Surrogate-model predictions

formula & case & functional & binding energy of the complex formed via Cl_i(+1) + H_i(+1) → Cl_i–H_i(+2) [eV] \\
\hline
4H-SiC & interstitial Cl next to interstitial H & estimated HSE06 & 0.27 \\